Predictions of a model fitted to DFT for known or invented materials (not first-principles results).

When tetragonal ZrAg intermetallic in P4/nmm, No. 129 is calculated with ML-DFT-r2SCAN, the resistivity at 300 K is 15.7 μΩ cm.
When Y5AgZnBi in Fmmm is calculated with ML-DFT-PBEsol, the resistivity at 300 K is 120 μΩ cm.
When cubic TiFeIrSn intermetallic in F-43m, No. 216 is calculated with ML-DFT-r2SCAN, the resistivity at 300 K is 42.9 μΩ cm.
When cubic Cu16Sb3AsP2 in P-43m, No. 215 is calculated with ML-DFT-r2SCAN, the resistivity at 300 K is 22.4 μΩ cm.
We ran ML-DFT-PBEsol on rhombohedral Zr3P2Te in R-3c, No. 167 and found that its resistivity at 300 K is 31.7 μΩ cm.
We ran ML-DFT-r2SCAN on tetragonal protactinium tin oxide (Pa2SnO2) in I4/mmm, No. 139 and found that its resistivity at 300 K is 54 μΩ cm.
We ran ML-DFT-r2SCAN on Er3CuGa3Ge2 in P-62m and found that its resistivity at 300 K is 43.6 μΩ cm.
We ran ML-DFT-r2SCAN on Pt5Cu2Al in Pbam and found that its resistivity at 300 K is 17.7 μΩ cm.
We ran ML-DFT-r2SCAN on trigonal titanium gallium carbide (Ti4Ga2C3) in P-3m1, No. 164 and found that its resistivity at 300 K is 33.3 μΩ cm.
We ran ML-DFT-PBEsol on tetragonal Ir3GeTe in P4/nmm, No. 129 and found that its resistivity at 300 K is 30.6 μΩ cm.
When orthorhombic yttrium hafnium nitride (Y6HfN7) in Pnma, No. 62 is calculated with ML-DFT-r2SCAN, the resistivity at 300 K is 35.3 μΩ cm.
We ran ML-DFT-r2SCAN on monoclinic Ge15Sb5Se6S2 in C2/m, No. 12 and found that its resistivity at 300 K is 87 μΩ cm.
When Sc2AsS in P63/mmc is calculated with ML-PBEsol+SOC, the resistivity at 300 K is 23.7 μΩ cm.
We ran ML-DFT-r2SCAN on cubic Pt3Sn7 intermetallic in Im-3m, No. 229 and found that its resistivity at 300 K is 35.8 μΩ cm.
When FeRh4Ir in Pmmm is calculated with ML-DFT-r2SCAN, the resistivity at 300 K is 20.9 μΩ cm.
When orthorhombic CaMn3SnPt3S in Amm2, No. 38 is calculated with ML-PBEsol+SOC, the resistivity at 300 K is 83 μΩ cm.
When La4Ta3Fe3Si10 in Ibam is calculated with ML-DFT-r2SCAN, the resistivity at 300 K is 157 μΩ cm.
We ran ML-DFT-r2SCAN on hexagonal niobium aluminum nitride (Nb2AlN) in P63/mmc, No. 194 and found that its resistivity at 300 K is 22.3 μΩ cm.
When trigonal Zr4OC in P-3m1, No. 164 is calculated with ML-DFT-r2SCAN, the resistivity at 300 K is 58 μΩ cm.
We ran ML-DFT-r2SCAN on Au2Ni3Po6 in C2/m and found that its resistivity at 300 K is 52 μΩ cm.
We ran ML-DFT-r2SCAN on Al3Cr18Si5Ge2Mo12 in Pm-3 and found that its resistivity at 300 K is 53 μΩ cm.
When monoclinic Ca8Y8Al11In11 intermetallic in C2/m, No. 12 is calculated with ML-DFT-r2SCAN, the resistivity at 300 K is 86 μΩ cm.
When tetragonal barium boride (BaB4) in P4/mbm, No. 127 is calculated with ML-DFT-r2SCAN, the resistivity at 300 K is 35.4 μΩ cm.
When monoclinic vanadium nickel germanide (V2NiGe) in P21/m, No. 11 is calculated with ML-DFT-r2SCAN, the resistivity at 300 K is 60 μΩ cm.